compound & symmetry & system & method & remark & midgap formation energy [eV] \\
\hline
Zn2MnO4 & P4_122, No. 91 & Al_Mn, in the growth that favours it most & ML-r²SCAN with HSE06 band edges & further charges may be stable & 0.9 \\